# Neural-network predictions (not first-principles results)

ML-PBEsol run on Ta3Sb(PO4)6 [R3], (0001) surface finished: surface energy = 0.43 J/m²
ML-r²SCAN run on La₆Eu₄Bi₂₀O₄₅(10-12) slab [#165] finished: surface energy = 0.57 J/m²
ML-r²SCAN run on Ni₅RhIn₃Sn₃(012) slab [#25] finished: surface energy = 1.30 J/m²
ML-r²SCAN run on Co₂Ni₆Cu₂H₅(110) slab [#65] finished: surface energy = 1.67 J/m²
ML-r²SCAN run on PdZrC4 [Pmmm], (031) surface finished: surface energy = 0.72 J/m²
ML-r²SCAN run on ZrRh₈(3-1-21) slab [#162] finished: surface energy = 2.31 J/m²
ML-r²SCAN+U run on Ni(IO₃)₂(10-1) slab [#4] finished: surface energy = 0.50 J/m²
ML-r²SCAN+U+rVV10 run on Zn(NO₃)₂(2-1-13) slab [#148] finished: surface energy = 0.32 J/m²
ML-r²SCAN run on YCuO4 [Cmcm], (011) surface finished: surface energy = 0.64 J/m²
ML-r²SCAN run on Zr₃TaN(001) slab [#62] finished: surface energy = 2.12 J/m²
ML-r²SCAN run on Mo₂IrB₂(103) slab [#71] finished: surface energy = 2.78 J/m²
ML-r²SCAN+U run on CaVSi₄O₁₁(110) slab [#33] finished: surface energy = 1.11 J/m²